ML estimates for real and hypothetical materials (not simulated directly)

- Al$_6$Co$_{23}$Fe$_8$La$_2$Ni [R$\bar{3}$m]: ML-r²SCAN reflectance (450 nm) 55.2 %
- barium platinum copper phosphide Ba$_2$Pt$_4$CuP$_3$ [P$\bar{4}$m2]: ML-r²SCAN reflectance (450 nm) 42.0 %
- ScNiPt4 [Cmcm]: ML-r²SCAN reflectance (450 nm) 58.8 %
- Ag$_6$GeMgSb$_3$ [P$\bar{6}$m2]: ML-r²SCAN reflectance (450 nm) 57.4 %
- intermetallic Sr$_2$HfZn [P4/mmm]: ML-r²SCAN reflectance (450 nm) 51.5 %
- intermetallic La$_2$ScW$_3$ [P4/mmm]: ML-r²SCAN reflectance (450 nm) 54.8 %
- scandium iridium arsenide Sc$_6$Ir$_5$As [Immm]: ML-r²SCAN reflectance (450 nm) 34.2 %
- MnNi8Sb2 [Immm]: ML-r²SCAN reflectance (450 nm) 51.8 %
- barium platinum nitride Ba$_8$PtN$_4$ [R$\bar{3}$m]: ML-r²SCAN+rVV10 reflectance (450 nm) 30.3 %
- Ba2NiO3Cl [P4/nmm]: ML-r²SCAN+U+rVV10 reflectance (450 nm) 13.4 %
- magnesium zinc germanide Mg$_6$Zn$_5$Ge [P4/nmm]: ML-r²SCAN reflectance (450 nm) 77.0 %
- Hf3C2 [R-3c]: ML-r²SCAN reflectance (450 nm) 39.5 %
- lithium indium sulfide LiIn$_2$S$_4$ [Fd$\bar{3}$m]: ML-r²SCAN+rVV10 reflectance (450 nm) 16.7 %
- intermetallic Mg$_5$Bi [C2/m]: ML-r²SCAN reflectance (450 nm) 78.2 %
- intermetallic NiPd$_2$Pt [P4mm]: ML-r²SCAN reflectance (450 nm) 65.4 %
- intermetallic TiPtGa$_2$ [P2$_1$/m]: ML-r²SCAN reflectance (450 nm) 50.0 %